Estimates for ideal, clean interfaces

Calculations on La(001) bonded to NaCl(001) with ML-r²SCAN+rVV10 (remark: this method failed a lab check: a work of adhesion's change between two substrates) yield a work of separation of 0.3 J/m².